ML-r2SCAN predicts that SiHf$_{2}$Ag (Pmmn, No. 59) has an Im ε$_{inter}$ at ħω = 3 eV of 12.3.

ML-r2SCAN predicts that TaMo$_{4}$Sn (C2/m, No. 12) has an Im ε$_{inter}$ at ħω = 3 eV of 26.6.

ML-r2SCAN gives LaTi$_{5}$Al$_{8}$VPAu$_{4}$ (P4/mmm, No. 123) an Im ε$_{inter}$ at ħω = 3 eV of 14.0.

ML-r2SCAN gives La$_{2}$Ni$_{3}$AuGe$_{4}$ (P$\bar{4}$m2, No. 115) an Im ε$_{inter}$ at ħω = 3 eV of 10.8.

ML-r2SCAN predicts that Sc$_{5}$HfAl$_{2}$ (Pbam, No. 55) has an Im ε$_{inter}$ at ħω = 3 eV of 10.8.

ML-r2SCAN gives Ba$_{2}$PtAu (Amm2, No. 38) an Im ε$_{inter}$ at ħω = 3 eV of 10.1.

ML-r2SCAN predicts that La$_{6}$Zn$_{23}$Se (Fm$\bar{3}$m, No. 225) has an Im ε$_{inter}$ at ħω = 3 eV of 13.2.

ML-r2SCAN gives Ni$_{3}$Pd$_{3}$S$_{2}$F$_{2}$ (Amm2, No. 38) an Im ε$_{inter}$ at ħω = 3 eV of 8.7.

ML-r2SCAN gives Ti$_{5}$Ni$_{4}$Sb$_{3}$TePd$_{9}$ (P4/mmm, No. 123) an Im ε$_{inter}$ at ħω = 3 eV of 18.2.

ML-r2SCAN predicts that Al$_{5}$Ni$_{2}$ (Cm, No. 8) has an Im ε$_{inter}$ at ħω = 3 eV of 19.7.

ML-r²SCAN+rVV10 gives GaZr2Te4 (C2/m) an Im ε$_{inter}$ at ħω = 3 eV of 9.1.

ML-r2SCAN gives Ni3PtGe2 (Pmc21) an Im ε$_{inter}$ at ħω = 3 eV of 12.1.